These notes report only estimates from a machine-learned model of what the named methods would give, not calculations or measurements. Some random noise has been added.

ML-estimated DFT-HSE06 | the Au_i defect added to the P4V cluster in Ge | incremental binding energy (separate cluster and interstitial minus the combined complex, all neutral) | 4.0 eV
The ML-estimated DFT-HSE06 result for the binding energy (positive if they attract) (between neutral defects) of the Ag-Sb pair (Ag_i–Sb_O) in rutile titanium(IV) oxide (P4_2/mnm) is 1.9 eV.
The dopant segregation energy (positive if the dopant prefers the semiconductor interior to every interface site) obtained with ML-estimated DFT-r2SCAN for one P atom in place of a host Si atom at an interface site in the Ru/Si(111) stack (remark: an idealized interface) is -0.6 eV.
ML-estimated DFT-HSE06 total cluster binding energy for a dopant-vacancy complex of composition SGe3V in diamond cubic Si (Fd-3m) (remark: all defects neutral): 4.40 eV.
For an overlayer of Au(111) on Mo-terminated Mo<sub>3</sub>Si(001) with 5.6e14 F atoms per square centimetre at the buried interface (remark: this method has passed no lab check, and failed one on pairs that react), the relaxed work of separation (cost per unit area of detaching the film, with the impurity on the more favourable face) expected from ML-estimated r²SCAN+rVV10 is 1.19 J m⁻².
In ML-estimated DFT-r2SCAN, the segregation energy (energy change on moving the dopant from inside the semiconductor to its most stable interface site) associated with a single Ga atom replacing Si at the interface that SiGe(110) forms with K (remark: an idealized interface) is -0.70 eV.
